Ca dissolved in Ta at 500 K | ML-r2SCAN | ΔG_seg (bulk → GB): -1.19 eV
TbAs(100) [Fm-3m] deposited on Ag2SO4(001) [Fddd] | ML-r²SCAN+rVV10 (remark: this method failed a lab check) | work per unit area to separate the interface into two free surfaces: 1.18 J/m2
TaNb4Sn (space group C2/m) | ML-r2SCAN | estimated bandgap: 0.00 eV
Ti3Au/AlGaN2(0001) contact | ML-r²SCAN with HSE06 band edges (remark: this method failed a lab check) | electron barrier height: 0.76 eV
a-Si0.65Al0.35O1.4N0.29 | ML-r2SCAN (remark: a learned potential made the glass) | formation energy per atom (ΔE_f): -2.60 eV/atom
a-Si0.9Sc0.1O1.7N0.17 | an ML model of a learned potential | specific mass: 2.39 g/cm³
BiN4PSrZn (space group Pm, monoclinic) | ML-r2SCAN | optical dielectric constant calculated with r2SCAN: 6.55
Mn4SnTi5 (space group P4/mmm, tetragonal) | ML-r2SCAN | plasma energy ħω_p: 3.33 eV